Estimated by a model fitted to DFT

ML-r²SCAN+rVV10 gives Cu(111) on TiSi2(010) (C49 structure) (remark: this method has passed no lab check, and failed one on pairs that react) a W_sep of 3.13 J m⁻².
ML-r²SCAN+rVV10 gives R-3c MgCO3(10-14) on P-3m1 MgCl2(0001) a W_sep of 0.19 J m⁻².
ML-r²SCAN+rVV10 predicts that a film of HfMo2 (111) on Sc2Si2O7 (110) (remark: this method failed a lab check: work of separation) has a W_sep of 1.78 J m⁻².
ML-r²SCAN+rVV10 gives a film of Nb4N5 (100) on ThS2 (001) (remark: this method failed a lab check: work of separation) a W_sep of 1.53 J m⁻².
ML-r²SCAN+rVV10 predicts that a film of YZn (110) on Mo (110) has a W_sep of 3.43 J m⁻².
ML-r²SCAN+rVV10 gives a film of CuS2 (100) on NaI (100) (remark: this method failed a lab check: work of separation) a W_sep of 0.22 J m⁻².
ML-r²SCAN+rVV10 predicts that Pm-3m TbMg(110) on R-3m Ti5Al2C3(0001) has a W_sep of 2.69 J m⁻².
ML-r²SCAN+rVV10 predicts that a film of Ta2GaC (0001) on CoSn2 (100) has a W_sep of 3.18 J m⁻².